Estimates for ideal, clean interfaces

Task: estimate the ML-estimated r²SCAN+rVV10 result for the GaN(11−20)–Pd(001) interface (remark: this method failed its lab check).
Answer: reversible work per unit area to separate the interface into two free surfaces 2.3 J/m²

Task: estimate the ML-estimated r²SCAN+rVV10 result for tetragonal IrO2(110) grown on tetragonal YSi2(001).
Answer: work per unit area to separate the interface into two free surfaces 3.41 J/m²

Task: estimate the ML-estimated r²SCAN+rVV10 result for cubic YSe(100) grown on tetragonal AgAlSe2(101) (remark: this method failed a lab check: work of separation).
Answer: work per unit area to separate the interface into two free surfaces 0.88 J/m²

Q: What does ML-estimated r²SCAN+rVV10 give for cubic MgSe2(110) grown on cubic RuSi(110)?
A: The work per unit area to separate the interface into two free surfaces is 1.98 J/m².

Q: What does ML-estimated r²SCAN+rVV10 give for tetragonal Ta2Si(101) grown on cubic MgPd(100)?
A: The work per unit area to separate the interface into two free surfaces is 3.98 J/m².

Q: What does ML-estimated r²SCAN+rVV10 give for orthorhombic Nb3B4(001) grown on orthorhombic Ag2SiO3(010) (remark: this method failed a lab check: work of separation)?
A: The work per unit area to separate the interface into two free surfaces is 2.73 J/m².

Q: What does ML-estimated r²SCAN+rVV10 give for cubic YPt2(111) grown on orthorhombic KO(010) (remark: this method failed a lab check: work of separation)?
A: The work per unit area to separate the interface into two free surfaces is 1.38 J/m².

Task: estimate the ML-estimated r²SCAN+rVV10 result for Cu3Au(111) on In2O3(11−20) (corundum structure) (remark: this method failed a lab check: a work of adhesion's change between two substrates).
Answer: reversible work per unit area to separate the interface into two free surfaces 1.29 J/m²

Q: What does ML-estimated r²SCAN+rVV10 give for tetragonal W5Si3(110) grown on tetragonal CuAl2(110)?
A: The work per unit area to separate the interface into two free surfaces is 3.45 J/m².

Q: What does ML-estimated r²SCAN+rVV10 give for cubic Co2FeSi(110) grown on orthorhombic Sb2S3(101) (remark: this method failed a lab check: work of separation)?
A: The work per unit area to separate the interface into two free surfaces is 1.72 J/m².

Task: estimate the ML-estimated r²SCAN+rVV10 result for I4/mcm Cr5B3(101) on P63/mmc Hf(10-10).
Answer: work per unit area to separate the interface into two free surfaces 5.69 J/m²

Task: estimate the ML-estimated r²SCAN+rVV10 result for K(110) on GeO2(0001) (quartz structure) (remark: this method failed a lab check: a work of adhesion's change between two substrates).
Answer: reversible work per unit area to separate the interface into two free surfaces 0.87 J/m²

Task: estimate the ML-estimated r²SCAN+rVV10 result for cubic ThN(100) grown on hexagonal Zr(10-10).
Answer: work per unit area to separate the interface into two free surfaces 2.59 J/m²

Q: What does ML-estimated r²SCAN+rVV10 give for orthorhombic Cu2GeTe3(010) grown on hexagonal ZnS(10-10) [4H polytype] (remark: this method failed a lab check: work of separation)?
A: The work per unit area to separate the interface into two free surfaces is 0.44 J/m².

Q: What does ML-estimated r²SCAN+rVV10 give for cubic FeRh(110) grown on hexagonal MoSe2(0001) (remark: this method failed a lab check: work of separation)?
A: The work per unit area to separate the interface into two free surfaces is 1.03 J/m².

Q: What does ML-estimated r²SCAN+rVV10 give for cubic ZrMo2(111) grown on hexagonal Nb4AlC3(0001)?
A: The work per unit area to separate the interface into two free surfaces is 5.6 J/m².